Approximate values from a learned model for possibly hypothetical materials (not first-principles results):

With ML-HSE06 + SOC, we obtain for an Al<sub>0.4375</sub>Ga<sub>0.5625</sub>N/Mg<sub>0.125</sub>Zn<sub>0.875</sub>O heterostructure, (0001) orientation, at the in-plane lattice constant of GaN (remark: this method failed a lab check) an electron barrier from the first layer into the second of -0.7 eV. With ML-r2SCAN+U, we obtain for tetragonal Mn<sub>4</sub>AlB<sub>5</sub>O<sub>12</sub>Te (#82) a hole mass of 13 m_e. With ML-r2SCAN with HSE06 band edges, we obtain for a Cl<sub>O</sub> center in rhombohedral Li<sub>2</sub>LaIO<sub>6</sub> (#148) (remark: further charges may be stable) a transition level above valence band (+1/0) of 3.0 eV. Calculations on a neutral V<sub>S</sub> center in orthorhombic NaEuAsS<sub>4</sub> (#40) (at the S-rich extreme) with ML-r2SCAN yield a defect formation energy of 0.7 eV. Calculations on As on Cr's site in RbGaCr2Se8 (C2/c) with ML-HSE06 (remark: further charges may be stable) yield a transition level above valence band (0/-1) of 0.9 eV. With ML-r2SCAN, we obtain for YRu2Zn2B (Cmm2) a phonon-limited resistivity at 300 K of 48 μΩ cm. With ML-r2SCAN+rVV10 with HSE06 band edges, we obtain for interstitial Al in Ba3Si2As4 (C2/c) (in the growth that favours it most) (remark: further charges may be stable) a formation energy with Fermi level in mid gap of 2.1 eV. With ML-r2SCAN, we obtain for rhombohedral Sn<sub>2</sub>P<sub>12</sub>Se (#148) (at a temperature of 300 K) an isotopically pure lattice thermal conductivity of 2.9 W/(m K). Calculations on Sr3Te2Se (P-3m1) with ML-r2SCAN and r2SCAN+rVV10 yield an electronic permittivity of 5.2. With ML-r2SCAN, we obtain for InO_x-inserted amorphous SiO<sub>2</sub>/HfO<sub>2</sub> (remark: a learned potential made the glass; this method failed a lab check; the HfO2 is largely crystalline) a threshold shift of -0.17 V. Calculations on a (11-20) slab of hexagonal CsSb<sub>4</sub>O<sub>6</sub>Br (#191) with ML-r2SCAN yield an ionization energy of 5.5 eV. Calculations on amorphous As33Sb20Ge10S37 with ML-r2SCAN+D3 (remark: a learned potential made the glass) yield a predicted gap without tail states of 1.5 eV.